ZrTa2Cu8Ge3Pd4 [P2_1/m] | ML-r2SCAN meta-GGA | highest magnetic moment on any atom 0.252 μB